Values estimated by a neural network (not calculations).

When amorphous Ge–As–Te–Se (4 at.% Ge, 9 at.% As, 75 at.% Te and 12 at.% Se) is calculated with an ML model of a learned potential, the density is 5.5 g/cm³.